Estimated by a model fitted to DFT

At the estimated HSE06 level, the nearest-neighbour pair of one Li atom in an interstitial position and I on the O sublattice in monoclinic HfO2 shows a binding energy when E_F lies at the conduction band's bottom of 0.51 eV.